Estimates for ideal, clean interfaces

B1 LaBi(100) on top of hexagonal Re(0001) by surrogate r²SCAN+rVV10 -> work of separation 2.26 J/m²
trigonal Ti<sub>2</sub>O(0001) on top of tetragonal Nb<sub>3</sub>Si(110) by surrogate r²SCAN+rVV10 -> work of separation 4.61 J/m²
hexagonal Mg(0001) on top of hexagonal WC(11-20) by surrogate r²SCAN+rVV10 -> work of separation 2.54 J/m²
cubic LaSn<sub>3</sub>(100) on top of monoclinic TaSe<sub>3</sub>(10-2) by surrogate r²SCAN+rVV10 -> work of separation 1.34 J/m²
Cmce Bi2TeO6(110) on Cmc21 Bi2GeO5(110) by surrogate r²SCAN+rVV10 -> work of separation 1.98 J/m²
P4/mmm FePd(001) on I4/mmm La2BiO2(103) by surrogate r²SCAN+rVV10 -> work of separation 1.97 J/m²
orthorhombic WTe<sub>2</sub>(001) on top of rhombohedral KDyS<sub>2</sub>(0001) by surrogate r²SCAN+rVV10 (remark: this method failed a lab check: work of separation) -> work of separation 0.23 J/m²
Fe2P-type Pd<sub>2</sub>Si(10-10) on top of hexagonal Re(0001) by surrogate r²SCAN+rVV10 -> work of separation 3.91 J/m²
Fe2P-type Pd<sub>2</sub>Si(0001) on top of tetragonal Ca<sub>4</sub>Sb<sub>2</sub>O(001) by surrogate r²SCAN+rVV10 (remark: this method failed a lab check: work of separation) -> work of separation 1.43 J/m²
P4mm BaTiO3(100) on P4/nmm TmOI(001) by surrogate r²SCAN+rVV10 -> work of separation 0.54 J/m²
cubic TaC(100) on top of CsCl-type TbMg(100) by surrogate r²SCAN+rVV10 -> work of separation 2.41 J/m²
tetragonal BaCu<sub>2</sub>O<sub>2</sub>(100) on top of rhombohedral MnTiO<sub>3</sub>(01-12) by surrogate r²SCAN+rVV10 -> work of separation 1.5 J/m²